Machine-learning estimates for materials that may not exist (not first-principles results):

Crystal  Space group  Case  Functional  Remark  Result
LiFeSb2Te7  P-1, No. 2  -  ML-r2SCAN+U  -  energy of formation -0.2 eV/atom
K2Pd2Ge  I4/mmm  (103) surface  ML-r²SCAN  -  adsorption energy of H by r2SCAN -0.3 eV
bismuth in ruthenium at 600 K  -  -  ML-r²SCAN  -  free energy of segregation to grain boundaries -1.0 eV
gold(100)/KNdSe2(10-14) [R-3m] stack, lattice match 2  -  -  ML-r2SCAN+rVV10 with HSE06 band edges  this method failed a lab check; 4f levels left out  electron barrier 0.9 eV
Sr5Zr2Pb6O21  Cmme, No. 67  -  ML-r²SCAN  -  energy of formation -2.2 eV/atom
largely disordered AuRu gate electrode on amorphous hafnium oxide  -  -  ML-r²SCAN  a learned potential made the glass  unrelaxed work of separation 1.1 J/m²
Pnma SrRuO3(010) on R3c BiFeO3(11-20)  -  -  ML-r2SCAN+rVV10 with HSE06 band edges  this method failed a lab check  electron barrier 1.4 eV
SrAgI  P4/nmm, No. 129  (001) face  ML-r²SCAN  -  work function 3.7 eV
interface of β-Al0.25Ga1.75O3 with β-Ga2O3, coherently strained to (001)-oriented β-Al1.25Ga0.75O3  -  -  an ML model of a dielectric-dependent hybrid + spin-orbit coupling  this method failed a lab check  hole barrier from the first layer into the second 0.0 eV
P21212 Pd7Se4(110) on Pm-3m K3AuO(110)  -  -  ML-r2SCAN+rVV10 with HSE06 band edges  this method failed a lab check  electron barrier 0.7 eV
Hf2Fe8ZnSb5  I422, No. 97  (332) face  ML-RPBE  -  adsorption energy of H by RPBE -0.6 eV
interface of In0.125Al0.875As with In0.4375Al0.5625As0.5P0.5, coherently strained to (001)-oriented GaAs  -  -  ML-HSE06 + spin-orbit coupling  this method failed a lab check  hole barrier from the first layer into the second 0.0 eV
LiZnSb  F-43m, No. 216  -  ML-r2SCAN+rVV10  -  mean lattice thermal conductivity with one isotope of each element at 300 K by the Boltzmann equation in r2SCAN 7 W/(m K)
Hf3GeO8  I-42m, No. 121  H in an interstitial position  an ML model of the study of a defect (r2SCAN, against HSE06's band edges)  further charges may be stable  defect's formation energy in mid-gap, under the growth that favours it 1.5 eV
Cs2VF4  I4/mmm, No. 139  -  ML-r2SCAN+U and HSE06  -  electronic permittivity 2.4
LaAlS3  Pnma, No. 62  -  ML-r²SCAN  -  estimated band gap 1.8 eV
amorphous SiO2/HfO2 with an oxide layer of 75% Rb and 25% Be  -  -  ML-r²SCAN  a learned potential made the glass; this method failed a lab check; the HfO2 is largely crystalline  threshold shift -1.80 V
a-SiO2/(Dy,Te)Ox/a-HfO2 (Dy:Te = 50:50 in the interlayer)  -  -  ML-r²SCAN  a learned potential made the glass; this method failed a lab check; the HfO2 is largely crystalline  threshold shift -0.48 V
ScTaO4  Pnc2, No. 30  Ti substitutional on Ta  ML-HSE06  further charges may be stable  transition level above valence band (0/-1) 1.0 eV
Fm-3m ZrO2(111) on P-3m1 CaZn2P2(0001)  -  -  ML-r2SCAN+rVV10 with HSE06 band edges  -  valence offset (film less substrate) -3.8 eV
U2N2Te  I4/mmm, No. 139  (111) face  ML-r²SCAN  -  surface energy 1.0 J/m2
TiVW4ReAl  Pmm2, No. 25  (001) face  ML-r²SCAN  -  work function 4.7 eV
K8Ag4Te3S3O12  P-1  -  ML-r²SCAN  -  electronic permittivity by r2SCAN 3.3
Mg3Ru2O7  Cmc21, No. 36  -  ML-r2SCAN0  -  energy of formation -2.0 eV/atom
K4ZnO3  P-1, No. 2  neutral O-site vacancy, in the oxygen-rich limit  ML-r²SCAN  -  defect formation energy 4.1 eV
VReN4H4  P-1, No. 2  -  ML-r2SCAN+rVV10  -  estimated band gap 0.7 eV
PaTa2O8  Cm  -  ML-r²SCAN  -  mean electron mass 8 m_e
rhodium(001) on top of yttrium orthoaluminate (100)  -  -  ML-r2SCAN+rVV10  this method failed a lab check  work of separation 1.7 J/m²
Na2Lu4Ge8PN17  Cm, No. 8  -  ML-r²SCAN  -  electronic permittivity by r2SCAN 5.2
ordered Hg0.25Cd0.75SiP2  P1, No. 1  -  ML-HSEsol  without LO-TO splitting  top optical phonon 501 cm-1
Mo3Y on amorphous HfO2  -  -  ML-r²SCAN  a learned potential made the glass; this method failed a lab check  effective work function 3.4 eV
Ba4Sr3Y9Rh2Au2  Amm2  -  ML-r²SCAN  -  plasma frequency 1.5 eV